Machine-learning estimates, not calculations

surrogate r²SCAN+rVV10 predicts that I4/mcm Nb5Si3(101) on Pbam Ca2SnO4(010) (remark: this method failed a lab check: work of separation) has an ideal work of separation of 3.1 J/m2.

surrogate r²SCAN+rVV10 gives Zr2InN(0001) [P63/mmc] on Ag(110) [Fm-3m] an ideal work of separation of 3 J/m2.

surrogate r²SCAN+rVV10 gives Fm-3m BaTe(100) on P-421m BaS3(001) an ideal work of separation of 0.4 J/m2.

surrogate r²SCAN+rVV10 predicts that HoTl(110) [Pm-3m] on Ta3N5(001) [Cmcm] (remark: this method failed a lab check: work of separation) has an ideal work of separation of 2.8 J/m2.

surrogate r²SCAN+rVV10 predicts that PdGe(111) [Pnma] on Ba2ZrS4(001) [I4/mmm] (remark: this method failed a lab check: work of separation) has an ideal work of separation of 1 J/m2.

surrogate r²SCAN+rVV10 gives La2O3(0001) [P-3m1] on SrSb2O6(10-11) [P-31m] an ideal work of separation of 1.5 J/m2.

surrogate r²SCAN+rVV10 predicts that W2C(010) [Pbcn] on Li3Sb(111) [Fm-3m] (remark: this method failed a lab check: work of separation) has an ideal work of separation of 2.1 J/m2.

surrogate r²SCAN+rVV10 predicts that P63/mmc Ru(0001) on Pm-3n V3Sb(100) has an ideal work of separation of 4.6 J/m2.

surrogate r²SCAN+rVV10 predicts that Pt2Ge3(100) [Pnma] on NdSe(100) [Fm-3m] has an ideal work of separation of 1.8 J/m2.

surrogate r²SCAN+rVV10 gives LaBi(100) [Fm-3m] on ScPd3(111) [Pm-3m] an ideal work of separation of 2 J/m2.

surrogate r²SCAN+rVV10 predicts that NiSb(10-11) [P63/mmc] on KErTe2(11-20) [R-3m] (remark: this method failed a lab check: work of separation) has an ideal work of separation of 1.1 J/m2.

surrogate r²SCAN+rVV10 gives Ba2Nb5O9(001) [P4/mmm] on Bi2O3(010) [P21/c] (remark: this method failed a lab check: work of separation) an ideal work of separation of 0.7 J/m2.

surrogate r²SCAN+rVV10 predicts that Co(10-10) [P63/mmc] on RbCaF3(110) [Pm-3m] (remark: this method failed a lab check: work of separation) has an ideal work of separation of 0.7 J/m2.

surrogate r²SCAN+rVV10 predicts that V(100) [Im-3m] on Co2FeGa(100) [Fm-3m] has an ideal work of separation of 4.9 J/m2.

surrogate r²SCAN+rVV10 predicts that Pm-3m ScPt(110) on I-4 Ni3P(101) has an ideal work of separation of 3.1 J/m2.

surrogate r²SCAN+rVV10 predicts that Na(110) [Im-3m] on BaS(100) [Fm-3m] (remark: this method failed a lab check: work of separation) has an ideal work of separation of 0.3 J/m2.

surrogate r²SCAN+rVV10 predicts that WN(0001) [P-6m2] on In4Se3(010) [Pnnm] (remark: this method failed a lab check: work of separation) has an ideal work of separation of 2 J/m2.

surrogate r²SCAN+rVV10 predicts that La2O2Se(0001) [P-3m1] on Sc2O2S(0001) [P63/mmc] has an ideal work of separation of 1 J/m2.

surrogate r²SCAN+rVV10 gives P21/c Pd7Se2(001) on P4/mmm FePt(001) an ideal work of separation of 3.7 J/m2.

surrogate r²SCAN+rVV10 gives Ti2GaC(0001) [P63/mmc] on PtGe(011) [Pnma] an ideal work of separation of 3.8 J/m2.

surrogate r²SCAN+rVV10 predicts that NiSb(0001) [P63/mmc] on LaOF(101) [P4/nmm] (remark: this method failed a lab check: work of separation) has an ideal work of separation of 1.7 J/m2.

surrogate r²SCAN+rVV10 predicts that Ti3SiC2(10-12) [P63/mmc] on Ti2AlC(0001) [P63/mmc] has an ideal work of separation of 4.3 J/m2.

surrogate r²SCAN+rVV10 gives Ti5Se4(100) [I4/m] on Cu(111) [Fm-3m] an ideal work of separation of 1.2 J/m2.

surrogate r²SCAN+rVV10 predicts that TbHg(111) [Pm-3m] on CdTe(111)A [F-43m] (remark: this method failed a lab check: work of separation) has an ideal work of separation of 1.7 J/m2.

surrogate r²SCAN+rVV10 gives Zr3Te(100) [I-4] on Dy(10-10) [P63/mmc] an ideal work of separation of 2.4 J/m2.

surrogate r²SCAN+rVV10 predicts that TbMg(110) [Pm-3m] on NdCd(100) [Pm-3m] has an ideal work of separation of 1.8 J/m2.

surrogate r²SCAN+rVV10 predicts that ScPt3(110) [Pm-3m] on La2BiO2(103) [I4/mmm] has an ideal work of separation of 2.2 J/m2.

surrogate r²SCAN+rVV10 predicts that YCo5(0001) [P6/mmm] on CsCuO(110) [Cmcm] (remark: this method failed a lab check: work of separation) has an ideal work of separation of 0.5 J/m2.

surrogate r²SCAN+rVV10 gives NiAl(110) [Pm-3m] on Zr3O(0001) [R-3c] an ideal work of separation of 3.8 J/m2.

surrogate r²SCAN+rVV10 predicts that F-43m ScPtSb(110) on F-43m ZnTe(100) has an ideal work of separation of 1 J/m2.

surrogate r²SCAN+rVV10 gives YMg(100) [Pm-3m] on CoGe2(201) [Cmce] an ideal work of separation of 3.1 J/m2.

surrogate r²SCAN+rVV10 gives NdTe(100) [Fm-3m] on TiRe(100) [Pm-3m] an ideal work of separation of 2.8 J/m2.